Machine-learning estimates, not calculations

Within estimated HSE06, Mo_Ti–C_Sr in tetragonal STO is found to have an E_bind ((C_Sr–Mo_Ti)^••••• from C_Sr^••• + Mo_Ti^••, positive means attraction) of 0.15 eV.
Within ML-predicted HSE06, I_O–Al_Cu in cuprite copper(I) oxide (remark: shallow levels aren't counted) is found to have a (3+/2+) CTL above the VBM of 0.23 eV.
As on Hf's site next to Mo on Si's site in HfSiO4 [I41/amd] was studied in estimated HSE06 (remark: shallow levels aren't counted), where its (2+/+) CTL above the VBM equals 2.82 eV.
Within ML-estimated HSE06, Al on B's site next to Mn on B's site in h-BN [P63/mmc] (remark: shallow levels aren't counted) is found to have a (0/-) CTL below the CBM of 2.34 eV.